{"compound": "tetragonal Ca-Hf-Rh compound CaHfRh", "space_group": "P4/nmm, #129", "system": "(102) facet", "method": "ML-DFT-r2SCAN", "E_surf [J m⁻²]": 1.0}
{"compound": "GdCeTe6", "space_group": "Amm2", "method": "ML-r2SCAN+rVV10", "G-modulus [GPa]": 24}
{"compound": "orthorhombic chromium telluride (Cr5Te6)", "space_group": "Cmmm, #65", "system": "(131) facet", "method": "ML-DFT-r2SCAN", "energy of adsorption of H2O (r²SCAN meta-GGA) [eV]": -0.7}
{"compound": "orthorhombic Cu3TaTe2S2", "space_group": "Cmm2, #35", "method": "ML-DFT-r2SCAN", "effective mass of a hole (m*h) [m0]": 0.6}